Machine-learning estimates, not calculations

Within surrogate r2SCAN, interstitial gold diffusion in LiTaO3 (R3c) (rhombohedral, charge +2) is found to have a hopping barrier for long-range diffusion of 1.77 eV.

N(Si) diffusing via V(Si) [+1] in Si (Fd-3m) (diamond-cubic) was studied in surrogate r2SCAN, where its hopping barrier for long-range diffusion equals 2.18 eV.

Within ML-r2SCAN, Sb in interstitial configuration with charge +1 in ZnS (zinc-blende) is found to have a rate-limiting migration barrier of 0.78 eV.

Within estimated DFT-r2SCAN, interstitial vanadium diffusion in ordered zinc-blende SiGe (charge state +2) is found to have a migration barrier of 1.45 eV.

F substituting O and migrating via a O vacancy with charge +1 in TiO2 (P42/mnm) (rutile) was studied in ML-r2SCAN, where its hopping barrier for long-range diffusion equals 1.95 eV.

Vanadium hopping between interstitial positions in zinc blende gallium(III) antimonide (F-43m) (1+ charge state) was studied in surrogate HSE06, where its migration barrier equals 0.94 eV.

Within surrogate r2SCAN, migration of interstitial B in Y3Al5O12 (Ia-3d) (garnet, charge -1) is found to have a rate-limiting migration barrier of 1.2 eV.

Within ML-predicted HSE06, the Sb interstitial in the -1 charge state in GeO2 (α-quartz) is found to have a rate-limiting migration barrier of 1.11 eV.